compound; method; remark; dielectric constant κ (static)
glassy MgO-In2O3-Ga2O3 (molar ratio 84.4:9.8:5.8); ML-r²SCAN; a learned potential made the glass; 11.4
glassy SiO2-Al2O3-ZrO2 (molar ratio 72.1:16.3:11.6); ML-r²SCAN; a learned potential made the glass; 5.60
glassy La0.58Zr0.42O1.31N0.27; ML-r²SCAN; a learned potential made the glass; 26.1
glassy B0.5La0.26Si0.24O0.65N0.65; ML-r²SCAN; a learned potential made the glass; 11.7
glassy HfO2-La2O3-MgO (molar ratio 69.9:20.5:9.6); ML-r²SCAN; a learned potential made the glass; 21.0
amorphous Se62Ge38 oxide; ML-r²SCAN; a learned potential made the glass; 8.0
glassy SiO2-Al2O3-P2O5 (molar ratio 81.7:13.6:4.7); ML-r²SCAN; a learned potential made the glass; 4.31
glassy Te56W29Se15; ML-r²SCAN; a learned potential made the glass; 17.8
glassy Y2O3/P2O5-doped B2O3 (15 mol% Y2O3 and 9 mol% P2O5); ML-r²SCAN; a learned potential made the glass; 5.76
glassy Bi2O3-TeO2 (molar ratio 51.5:48.5); ML-r²SCAN; a learned potential made the glass; 26.7
glassy N53Hf31H16 (ρ = 2.261 g/cm³); ML-r²SCAN; a learned potential made the glass; 17.3
glassy Al2O3/In2O3-doped SnO2 (3.2 mol% Al2O3 and 3.2 mol% In2O3); ML-r²SCAN; a learned potential made the glass; 14.5
amorphous Sb37Ge13Se36Te14; ML-r²SCAN; a learned potential made the glass; 29.7
glassy Hf0.54La0.39Si0.07O0.87N0.63; ML-r²SCAN; a learned potential made the glass; 23.6
glassy TiO2-TeO2-Nb2O5-Ta2O5 (molar ratio 72.8:18.5:6:2.7); ML-r²SCAN; a learned potential made the glass; 27.5
glassy In2O3-Ga2O3-B2O3 (21 mol% Ga2O3 and 7 mol% B2O3, balance In2O3); ML-r²SCAN; a learned potential made the glass; 14.7